Output of a DFT surrogate for possibly hypothetical materials

We ran ML-r2SCAN on Ta in W at 900 K and found that its free energy of segregation to grain boundaries is -0.19 eV.